These calculated values have been blurred a little, so none is exact

approximate HSE06 gives a single Lu atom replacing Hf with Ti substituting for Hf as its nearest neighbour in monoclinic HfO2 a +2/+1 level, VBM-referenced of 0.4 eV.

approximate HSE06 gives the Be_Ga-Li_Ga pair in monoclinic Ga2O3 a binding energy (attraction positive) for Be_Ga(-1) + Li_Ga(-1) → Be_Ga–Li_Ga(-2) of 0.03 eV.

approximate r2SCAN gives Si atom at an interstitial site in the +4 charge state in anatase TiO2 a migration enthalpy (in all three dimensions) of 1.49 eV.

approximate r2SCAN predicts that interstitial hydrogen diffusion in GeO2 (space group P42/mnm) (rutile, charge +1) has a migration barrier (along [0 0 1]) of 0.58 eV.

approximate HSE06 predicts that the Si_La-Y_La pair in hexagonal La2O3 (space group P-3m1) has a binding energy for all-neutral constituents of -0.2 eV.

approximate HSE06 predicts that La on Zr's site next to Sc on Hf's site in HfZrO4 (space group Pc) (an ordered alloy) (remark: the host may rearrange around La_Zr–Sc_Hf(+1)) has a +1/0 level, VBM-referenced of 1.15 eV.

approximate HSE06 predicts that nitrogen replacing an oxygen atom in wurtzite ZnO (remark: the host may rearrange around N_O(+3)) has a +3/0 level, VBM-referenced of 0.41 eV.

approximate r2SCAN gives Sb_Si + V_Si complex with charge 0 in 3C-SiC (unpaired electrons: 1) a migration enthalpy (in all three dimensions) of 5.1 eV.

approximate HSE06 gives Cu replacing a Ga atom next to interstitial H in zinc-blende GaAs a transition level above valence band (0/-1) of -0.09 eV.

approximate HSE06 predicts that Cd occupying one Ga site paired with the O_P substitutional defect at nearest-neighbour distance in zinc-blende GaP has a binding energy evaluated at the conduction band's bottom of 0.56 eV.

approximate HSE06 predicts that a N_O substitution next to substitutional silicon on the yttrium sublattice in cubic Y2O3 (space group Ia-3) has a binding energy (positive if they attract) (N_O(+3) + Si_Y(+1) → N_O–Si_Y(+4)) of 1.6 eV.

approximate HSE06 gives Si on the Al site next to a vacant Al site in wurtzite AlN (space group P63mc) (remark: v_Al can rearrange into a lower defect) an energy released by the reaction Si_Al(+1) + v_Al(0) → Si_Al–v_Al(+1) of 0 eV.